an ML model of a learned potential gives amorphous As13S87 a density of 2.27 g/cm³.

an ML model of a learned potential gives amorphous Si34Ge17S32Te17 a density of 3.07 g/cm³.